Rough figures, taken from calculations and perturbed at random.

Applied to vacancy-assisted diffusion of substitutional Cl on S sites in bulk 2H-S₂W (q=+1) (remark: At the highest saddle the closed shell isn't the lowest electronic state), approximate HSE06 hybrid DFT gives the migration barrier (at least along [1 0 0]) as 3.62 eV.
Using approximate r²SCAN+rVV10, we find that the unrelaxed work of separation for 1L-GaTe supported on nickel monoaluminide (110) is about 0.7 J/m².
The short answer is that the approximate r²SCAN (VASP, relaxed) shift of the electron barrier for S for Si in plane 1 (site 1, with 3 Ti, 2 Ge and 1 Si as neighbours) at a contact of amorphous Ti0.50(Si,Ge)0.50 on Si0.5Ge0.5, sample 2 is about 0.1 eV.
Question: For the Ge/Si(001) interface, what is the valence band offset (Ge less Si) in approximate r2SCAN meta-GGA? Answer: about 0.68 eV.
We report the approximate r2SCAN meta-GGA segregation energy (from the interior of Si0.75Ge0.25) for Sn in place of Ge or Si at the interface of Si on Si0.75Ge0.25(001) (1.66×10¹⁴ per cm²) (remark: the alloy is an ordered stand-in) as about -0.05 eV.
Note that the approximate HSE06 hybrid DFT transition level below conduction band (+2/0) for In replacing Hf complexed with C replacing O in baddeleyite-type HfO₂ (remark: the host may rearrange around C_O–In_Hf(+2)) is 2.25 eV.
System: the Si₀.₅Ge₀.₅/Si(111) heterostructure with an interfacial Ge or Si atom replaced by Sb (0.65×10¹⁴ per cm²) (remark: the alloy is an ordered stand-in); functional: approximate r2SCAN meta-GGA; segregation energy (from the interior of Si0.5Ge0.5): about -0.07 eV.
Q: What is the approximate HSE06 hybrid DFT binding energy (positive if they attract) (Fermi level at the host's own trapped hole's level) for a native O interstitial complexed with a native O interstitial in hexagonal La₂O₃ (remark: the host may rearrange around O_i(+2))? A: about -1.14 eV.
The value we adopt for the approximate HSE06 hybrid DFT segregation energy (from the interior of GaAs) of substitutional Se on the As or P site at the In₀.₅Ga₀.₅P/GaAs(001) heterointerface (1.56×10¹⁴ per cm²) is about -0.16 eV.
We report the approximate r2SCAN meta-GGA top of the highest hop in which the guest moves for vacancy-assisted diffusion of substitutional S on O sites in corundum Al₂O₃ (q=+2) as about 2.7 eV.
Using approximate r²SCAN with HSE06 band edges, we find that the hole barrier for the hafnium oxide–crystalline WAlC₂ interface, with 2 interfacial O atoms per nm² (remark: a learned potential made the glass; doubtful) is 4.0 eV.
What does approximate HSE06 hybrid DFT give for the metastable transition level below conduction band (-1/-2) of Ta replacing Hf in o-HfO₂ (Pca2₁, no. 29)? about 1.42 eV.
